Rough figures, taken from calculations and perturbed at random

A complex of C substituting for Si and Mg substituting for Si (C_Si–Mg_Si) in α-quartz silicon(IV) oxide (space group P3221, #154) was studied in approximate HSE06 (remark: the host may rearrange around C_Si–Mg_Si(+1); C_Si–Mg_Si can rearrange into a lower defect), where its transition level ε(+/0) measured down from the CBM equals 6.69 eV. A complex of Si substituting for Ga and a native N interstitial (Si_Ga–N_i) in gallium mononitride was studied in approximate HSE06, where its transition level ε(2+/+) measured down from the CBM equals 1.84 eV. Within approximate HSE06, a complex of La substituting for Hf and Ta substituting for Hf (La_Hf–Ta_Hf) in ferroelectric orthorhombic hafnium(IV) oxide (remark: some electrons of La_Hf–Ta_Hf(-4) may be the host's own; La_Hf–Ta_Hf(-4) may not be converged; some electrons of La_Hf–Ta_Hf(-5) may be the host's own; La_Hf–Ta_Hf(-5) may not be converged) is found to have a transition level ε(4-/5-) measured down from the CBM of 0.52 eV. Within approximate HSE06, a complex of C substituting for O and F substituting for O (C_O–F_O) in alpha-aluminum(III) oxide (remark: C_O–F_O(+5) may not be converged; C_O–F_O(+4) may not be converged; the host may rearrange around C_O–F_O(+5)) is found to have a transition level ε(5+/4+) measured down from the CBM of 7.12 eV.